Estimated by a model fitted to DFT

## zinc-blende ZnTe, Br on Te's site next to a vacancy of Zn
ML-predicted HSE06 results
binding energy of the complex formed via Br_Te(+1) + v_Zn(-1) → Br_Te–v_Zn(0): 0.84 eV

## Y3Al5O12 (space group Ia-3d), N migration by the interstitial mechanism, garnet, charge -3
estimated r2SCAN results
migration barrier: 1.45 eV

## molybdenite (MoS2) (space group P63/mmc), B at a site normally held by Mo in the first coordination shell of substitutional Hf on the Mo site
estimated HSE06 results
remark: shallow levels aren't counted
0/-1 ionization level above the VBM: 0.19 eV

## zinc-blende GaP (space group F-43m), Be on Ga's site next to interstitial H
surrogate HSE06 results
binding energy for E_F pinned at mid-gap: 1.02 eV

## HfO2 (space group Pca21), 1NN complex of substitutional Ag on the Hf site with Ta occupying one Hf site
ML-estimated HSE06 results
binding energy (positive if they attract) (Ag_Hf(-3) + Ta_Hf(-2) → Ag_Hf–Ta_Hf(-5)): -0.5 eV

## cubic diamond (C), aluminum replacing a carbon atom paired with iron substituting for carbon
surrogate HSE06 results
binding energy at E_F = the valence band's top: 2.82 eV

## α-quartz SiO2, nearest-neighbor pair of a Si vacancy and Fe at a Si site
ML-HSE06 results
remark: shallow levels aren't counted
E(-2/-3) − E_VBM: 5.88 eV

## rhombohedral LaAlO3, nearest-neighbor pair of a Re_Al substitution and a Ca atom occupying an Al site
ML-estimated HSE06 results
reaction energy gain for Ca_Al(-1) + Re_Al(+3) → Ca_Al–Re_Al(+2): 0.55 eV

## SiC, Li substituting C and migrating via a C vacancy, q = -3, 4H
ML-predicted HSE06 results
migration enthalpy: 3.97 eV

## wurtzite AlN, Ba occupying one Al site and Ag substituting for Al on neighbouring sites
surrogate HSE06 results
stabilization energy of the pair in Ag_Al(+1) + Ba_Al(+1) → Ag_Al–Ba_Al(+2): 0.55 eV

## diamond-cubic Ge (space group Fd-3m), substitutional Zn on the Ge site directly beside Pd substituting for Ge
surrogate HSE06 results
remark: shallow levels aren't counted
-1/-2 thermodynamic level (from VBM): 0.56 eV

## In0.5Ga0.5As, with In and Ga in alternate (001) planes (the real alloy is mostly random), +3 state of diffusing Cr interstitials
ML-estimated HSE06 results
migration barrier: 1.14 eV

## bixbyite In2O3, N on interstitial sites, q = -3
ML-predicted HSE06 results
hopping barrier for long-range diffusion: 2.08 eV

## monoclinic ZrO2 (space group P21/c), Cd at a Zr site paired with substitutional Sc on the Zr sublattice
ML-predicted HSE06 results
binding energy for E_F pinned at the conduction band's bottom: -0.27 eV

## α-Al2O3, one H atom in an interstitial position with substitutional Cd on the Al site as its nearest neighbour
surrogate HSE06 results
complex binding energy for total charge +2: 0.14 eV

## rutile SnO2 (space group P42/mnm), Se_O-Zn_Sn complex
estimated HSE06 results
remark: shallow levels aren't counted
position of the +4/+2 level above the VBM: 0.74 eV